ML-HSE predicts that triclinic K8Li8Hf3GeO16 [P-1, triclinic] has a predicted bandgap energy of 5.27 eV.